Approximate values: calculated results with some random noise added.

Question: For Hf migration by the vacancy mechanism in GeO2 (P42/mnm, rutile, on Ge's site, paired with a vacancy of Ge, charge -4), what is the upper bound on the migration barrier (within the (1 -1 0) plane) in approximate r2SCAN? Answer: 3.24 eV.
The binding energy (positive if they attract) (S_P(+1) + v_P(-1) → S_P–v_P(0)) obtained with approximate r2SCAN for a defect pair of S substituting for P and the P vacancy in ZB InP (remark: the host may rearrange around S_P–v_P(0)) is 0.59 eV.
In the case of a defect pair of Li substituting for Zn and Li substituting for Zn in cubic ZnSe, the binding energy (positive if they attract) (between neutral defects) from approximate HSE06 is 0.4 eV.
For the lowest energy found relative to the nearest pair (charge 0, 4.01 Å apart) of Si on Ge's site next to Sn on Ge's site in diamond-cubic Ge (Fd-3m), approximate r2SCAN yields 0.22 eV.
Modelling a tungsten divacancy in tungstenite (WS2) (P63/mmc) with approximate HSE06, one finds that the binding energy (positive if they attract) (Fermi level at the valence band's top) is 2.7 eV.
Our approximate HSE06 estimate of the binding energy (positive if they attract) (between neutral defects) for a defect pair of Mg substituting for Zn and S substituting for O in wurtzite ZnO is about -0.50 eV.
Based on approximate HSE06, the binding energy (positive if they attract) (Fermi level at the conduction band's bottom) for C on Si's site next to C on Si's site in zinc-blende SiGe (F-43m, an ordered alloy) (remark: C_Si–C_Si can rearrange into a lower defect; C_Si(0) can rearrange into a lower defect) is estimated at -0.2 eV.
The approximate HSE06 + spin-orbit coupling hole barrier from the first layer into the second for In0.375Al0.625N/In0.25Al0.75N on In0.375Al0.625N(0001) (remark: this method failed a lab check: barrier for holes) is about 0.07 eV.
The short answer is that the approximate HSE06 binding energy (positive if they attract) (between neutral defects) for a defect pair of Y substituting for Ge and an interstitial H atom in α-quartz GeO2 (remark: Y_Ge can rearrange into a lower defect) is 4.63 eV.
Turning to the interface between ZrB12 and β-Ga2O3 (-201) (remark: this method failed its lab check), the approximate r²SCAN with HSE06 band edges electron barrier amounts to 0.38 eV.
System: O in an interfacial interstitial site of the Ge-on-Si0.25Ge0.75(001) heterostructure (0.79×10¹⁴ per cm²) (remark: the alloy is an ordered stand-in); functional: approximate r2SCAN; segregation energy (from the interior of Si0.25Ge0.75): 0.04 eV.
Checked the approximate r2SCAN segregation energy (from the interior of Si) for substitutional Zn on Ge or Si sites at the Si0.5Ge0.5/Si(110) interface (1.19×10¹⁴ per cm²) (remark: the alloy is an ordered stand-in) and got -0.44 eV.
Approximate r²SCAN+rVV10 with HSE06 band edges puts the electron barrier from the lower sheet into the upper for Mo0.75W0.25Se2 on WTeS at 0.9 eV.
